{"compound": "BaIn2Se4", "space_group": "Pnma, No. 62", "method": "ML-r2SCAN+rVV10", "effective mass of a hole (m*_h) [m0]": 1.10}
{"compound": "Ag2PbSiS4", "space_group": "Pmn21, No. 31", "method": "ML-r2SCAN", "effective mass of a hole (m*_h) [m0]": 0.84}
{"compound": "Li3Al4Ga2N3O6", "space_group": "C2, No. 5", "method": "ML-r2SCAN+rVV10", "effective mass of a hole (m*_h) [m0]": 2.72}
{"compound": "K2Na2IrO4", "space_group": "C2/m", "method": "ML-r2SCAN", "effective mass of a hole (m*_h) [m0]": 16.7}